# Estimates from a network trained on simulations for possibly hypothetical materials (not calculations)

[ML-r²SCAN on a learned potential's paths] Ni2CaO3 (space group Pmmn), Ca diffusion via vacancies, ion charge: 2, path: the easiest: E_mig = 1.50 eV
[ML-r²SCAN on a learned potential's paths] La3AlZn2Pd7Pt12 (space group I-4m2), Al diffusion via vacancies, path: the easiest: E_mig = 2.32 eV
[ML-r²SCAN on a learned potential's paths] Nb5Te4 (space group I4/m), Te diffusion via vacancies, path: the easiest: E_mig = 1.60 eV
[ML-r²SCAN on a learned potential's paths] Sr5Al18Ni9Ge3Pt4 (space group Cmmm), Sr diffusion via vacancies, path: the easiest: E_mig = 1.58 eV
[ML-HSE06 on a learned potential's paths] strontium tin oxide (space group R3c), Sr_i migration, ion charge: 2, path: the easiest: E_mig = 0.93 eV
[ML-r²SCAN+rVV10 on a learned potential's paths] HfMg3 (space group P2_1/m), Mg diffusion via vacancies, path: the easiest: E_mig = 0.40 eV
[ML-r²SCAN+U on a learned potential's paths] SrCdO3 (space group P6_3/mmc), O diffusion via vacancies, ion charge: -2, path: the easiest: E_mig = 0.84 eV
[ML-r²SCAN on a learned potential's paths] bcc elemental gallium (space group Im-3m), Ga diffusion via vacancies, path: the easiest: E_mig = 0.17 eV
[ML-r²SCAN on a learned potential's paths] NaSrAl3Bi2O9 (space group R32), Sr diffusion via vacancies, ion charge: 3, path: the easiest: E_mig = 2.96 eV
[ML-r²SCAN on a learned potential's paths] Ir4Ti13 (space group C2/m), Ti migration by the interstitial mechanism, path: the easiest: E_mig = 0.46 eV
[ML-HSE06 on a learned potential's paths] SrLu2O4 (space group Cmcm), O migration by the interstitial mechanism, charge: -2, path: the easiest: E_mig = 0.39 eV
[ML-r²SCAN on a learned potential's paths] Te3O8(OH)2 (space group P-1), H migration by the vacancy mechanism, charge: 1, path: the easiest: E_mig = 1.27 eV
[ML-r²SCAN on a learned potential's paths] In6C3O2 (space group C2/m), O diffusion via vacancies, path: the easiest: E_mig = 1.75 eV
[ML-HSE06 on a learned potential's paths] ZnTa4O11 (space group P6_322), Zn_i migration, ion charge: 2, path: the easiest: E_mig = 1.12 eV
[ML-r²SCAN on a learned potential's paths] Ca3(GaH4)3(GaO3) (space group Cmc21), Ca migration by the vacancy mechanism, charge: 2, path: the easiest: E_mig = 1.22 eV
[ML-HSE06 on a learned potential's paths] HfSi8N12 (space group P2_1/m), N diffusion via vacancies, ion charge: 2, path: the easiest: E_mig = 1.91 eV
[ML-r²SCAN on a learned potential's paths] Ti4CAu3 (space group Pm-3m), Au diffusion via vacancies, path: the easiest: E_mig = 1.07 eV
[ML-r²SCAN on a learned potential's paths] Zr4Ge3Si (space group P2_1/m), Ge diffusion via vacancies, path: the easiest: E_mig = 0.81 eV
[ML-r²SCAN on a learned potential's paths] ZnZrO4 (space group P2/c), O migration by the vacancy mechanism, charge: -2, path: the easiest: E_mig = 0.86 eV
[ML-r²SCAN+U on a learned potential's paths] Rb2YFe2AlO7 (space group Ima2), Rb diffusion via vacancies, ion charge: 2, path: the easiest: E_mig = 0.86 eV
[ML-r²SCAN on a learned potential's paths] CaAl2 (space group Fd-3m), Al diffusion via vacancies, path: the easiest: E_mig = 0.91 eV
[ML-r²SCAN+U on a learned potential's paths] CeCoO4 (space group I4_1/a), Ce diffusion via vacancies, ion charge: 2, path: the easiest: E_mig = 2.77 eV
[ML-r²SCAN on a learned potential's paths] AgPdF6 (space group Cc), F migration by the interstitial mechanism, charge: -1, path: the easiest: E_mig = 0.42 eV
[ML-HSE06 on a learned potential's paths] Nb2O5 (space group C2/c), O migration by the vacancy mechanism, charge: -2, path: the easiest: E_mig = 1.11 eV
[ML-r²SCAN on a learned potential's paths] Ca3In2O6 (space group I4/mmm), Ca diffusion via vacancies, ion charge: 2, path: the easiest: E_mig = 0.66 eV
[ML-r²SCAN on a learned potential's paths] Pt2CoSb (space group I4/mmm), Pt diffusion via vacancies, path: the easiest: E_mig = 1.44 eV
[ML-r²SCAN on a learned potential's paths] Mg6V5Co5 (space group I4/mcm), vanadium diffusion via vacancies, path: the easiest: E_mig = 1.16 eV
[ML-r²SCAN on a learned potential's paths] hafnium(IV) carbide (space group Fm-3m), C diffusion via vacancies, path: the easiest: E_mig = 4.73 eV
[ML-r²SCAN on a learned potential's paths] BaPtBi2 (space group Cmcm), Bi diffusion via vacancies, path: the easiest: E_mig = 0.84 eV
[ML-r²SCAN on a learned potential's paths] Lu2ZrHgO7 (space group P-1), O diffusion via vacancies, ion charge: -2, path: the easiest: E_mig = 0.86 eV
[ML-r²SCAN on a learned potential's paths] YGa (space group Cmcm), Ga migration by the vacancy mechanism, path: the easiest: E_mig = 0.77 eV
[ML-r²SCAN+rVV10 on a learned potential's paths] K2CuAs (space group Cmcm), Cu_i migration, ion charge: 1, path: the easiest: E_mig = 0.36 eV